This document contains no calculations or measurements, only machine-learned estimates of what each named method would give. Some random noise has been added.

At the ML-estimated HSE06 level, the pair stabilization energy (energy saved by combining two neutral defects into a neutral complex) for a substitutional vanadium atom directly beside a single Si atom replacing Ge in Ge (Fd-3m) is about 0.4 eV.
According to ML-estimated HSE06, the neutral-pair binding energy (positive when the pair is more stable than its separate neutral parts) for the Sc_i defect and Pt at a site normally held by Cu on neighbouring sites in cuprite Cu2O equals about 1.5 eV.
For reference, the ML-estimated HSE06 pair binding energy (energy of the isolated neutral defects minus that of the neutral pair) for the S_O substitutional defect with the Re_Be substitutional defect as its nearest neighbour in wurtzite BeO is 0.86 eV.
The short answer is that the ML-estimated HSE06 neutral complex binding energy for the nearest-neighbour configuration of the N-on-Si substitution and Br at a site normally held by Si in Si (Fd-3m) is 3.18 eV.
With the ML-estimated r2SCAN functional, the work of separation for the Cu(111)/WSi2(001) (molybdenum disilicide structure) interface with a sheet density of 1.1e15 B atoms per cm² (remark: not checked against measurements) works out to 2.1 J/m².
Method: ML-estimated HSE06; property: defect-defect binding energy; structure: the nearest-neighbour configuration of one Sc atom in place of a host Si atom and Ni at an interstitial site in SiGe (F-43m) (remark: all defects neutral); value: about 1.4 eV.
The ML-estimated r2SCAN functional places the solute segregation energy (energy with the dopant at its preferred interface site less that with it in the semiconductor) for Se at a site normally held by Si at the interface between amorphous Al0.6Si0.4O1.7 and Si(001) (remark: an idealized interface; a learned potential made the glass) at -1.5 eV.
Entry for a defect pair in SiGe, ordered as zinc blende (the real alloy is random) with Al substituting for Ge next to substitutional Fe on the Si site: ML-estimated HSE06 neutral complex binding energy = 0.1 eV.
Based on ML-estimated r2SCAN, the solute segregation energy (energy with the dopant at its preferred interface site less that with it in the semiconductor) for In on a host lattice site at the plane of contact between PdSi and Si(110) (remark: an idealized interface) is estimated at -1.6 eV.
When the Ti_i defect and a single Ru atom replacing Ca on neighbouring sites in fluorite CaF2 is treated with ML-estimated HSE06, the binding energy (drop in energy from two distant neutral defects to one neutral pair) is 4.60 eV.
For substitutional Ca with the In_Ge substitutional defect as its nearest neighbour in germanium, the pair stabilization energy (energy saved by combining two neutral defects into a neutral complex) expected from ML-estimated HSE06 is about 0.43 eV.
We report the ML-estimated HSE06 pair binding energy (neutral charge states, negative if unbound) for one Ta atom in an interstitial position in the first coordination shell of an interstitial Cu atom in BN (P63/mmc) as 1.8 eV.
